Estimates from a network trained on simulations for materials that may not exist (not calculations)

According to ML-DFT (r2SCAN), SnW14Pd [Cmmm] has a maximum Drude plasma frequency of 4.58 eV.
According to ML-DFT (r2SCAN), cubic PdMgAgAu intermetallic [F-43m] has a perceptual lightness L* of 83.8.
According to ML-r2SCAN+rVV10, Ag2Se [Pca21] has an E_coh of 3.08 eV/atom.
At the ML-DFT (r2SCAN) level, monoclinic Y6C2Se2S [C2/m] shows a worst-axis ρ_0λ of 43.1 ×10⁻¹⁶ Ω m².